Estimated by a model fitted to DFT

Calculations on P63/mmc Re(0001) on Im-3m K(110) with ML-predicted r²SCAN+rVV10 yield an ideal work of separation of 1.24 J/m^2.

With ML-predicted r²SCAN+rVV10, we obtain for cubic InP(110) with a cubic LaPd3(111) overlayer (remark: this method failed a lab check: work of separation) an ideal work of separation of 1.65 J/m^2.